GaAs0.6875Sb0.3125–InP heterointerface, (110) orientation, at the in-plane lattice constant of CdS0.5625Se0.4375 | ML-HSE06+SOC (remark: this method failed a lab check) | conduction band offset (InP relative to GaAs0.6875Sb0.3125): 0.09 eV
In0.25Al0.125Ga0.625As/Al0.875Ga0.125As0.5625P0.4375 on GaAs(001) | ML-HSE06+SOC (remark: this method failed a lab check) | conduction band offset (Al0.875Ga0.125As0.5625P0.4375 relative to In0.25Al0.125Ga0.625As): 0.07 eV
In0.4375Ga0.5625As0.8125P0.1875–Al0.4375Ga0.5625As0.3125Sb0.6875 heterointerface, (110) orientation, at the in-plane lattice constant of Ge | ML-HSE06+SOC (remark: this method failed a lab check) | conduction band offset (Al0.4375Ga0.5625As0.3125Sb0.6875 relative to In0.4375Ga0.5625As0.8125P0.1875): 0.23 eV
Al0.8125Ga0.1875As0.875Sb0.125–GaAs heterointerface, (001) orientation, at the in-plane lattice constant of GaAs | ML-HSE06+SOC (remark: this method failed a lab check) | conduction band offset (GaAs relative to Al0.8125Ga0.1875As0.875Sb0.125): -0.13 eV
Ge–In0.1875Al0.8125As0.875Sb0.125 heterointerface, (001) orientation, at the in-plane lattice constant of GaAs | ML-HSE06+SOC (remark: this method failed a lab check) | conduction band offset (In0.1875Al0.8125As0.875Sb0.125 relative to Ge): 0.03 eV
CdS–Ge heterointerface, (001) orientation, at the in-plane lattice constant of Si0.25Ge0.75 | ML-HSE06+SOC (remark: this method failed a lab check) | conduction band offset (Ge relative to CdS): 0.51 eV
In0.3125Al0.375Ga0.3125As/Al0.3125Ga0.6875As on GaAs(001) | ML-HSE06+SOC (remark: this method failed a lab check) | conduction band offset (Al0.3125Ga0.6875As relative to In0.3125Al0.375Ga0.3125As): 0.18 eV
In0.25Al0.6875Ga0.0625As–In0.3125Al0.6875As0.0625P0.9375 heterointerface, (110) orientation, at the in-plane lattice constant of Ge | ML-HSE06+SOC (remark: this method failed a lab check) | conduction band offset (In0.3125Al0.6875As0.0625P0.9375 relative to In0.25Al0.6875Ga0.0625As): -0.07 eV
Si0.875Ge0.125–Si0.21875Ge0.6875Sn0.09375 heterointerface, (110) orientation, at the in-plane lattice constant of Si0.75Ge0.25 | ML-HSE06+SOC (remark: this method failed a lab check) | conduction band offset (Si0.21875Ge0.6875Sn0.09375 relative to Si0.875Ge0.125): 0.01 eV
In0.6875Al0.3125As–MgSe heterointerface, (001) orientation, at the in-plane lattice constant of GaAs | ML-HSE06+SOC (remark: this method failed a lab check) | conduction band offset (MgSe relative to In0.6875Al0.3125As): 0.52 eV
GaAs0.5625Sb0.4375–In0.1875Al0.8125Sb heterointerface, (001) orientation, at the in-plane lattice constant of AlP0.375Sb0.625 | ML-HSE06+SOC (remark: this method failed a lab check) | conduction band offset (In0.1875Al0.8125Sb relative to GaAs0.5625Sb0.4375): 0.42 eV
Al0.6875Ga0.3125As0.4375P0.5625–GaAs heterointerface, (001) orientation, at the in-plane lattice constant of GaAs | ML-HSE06+SOC (remark: this method failed a lab check) | conduction band offset (GaAs relative to Al0.6875Ga0.3125As0.4375P0.5625): 0.01 eV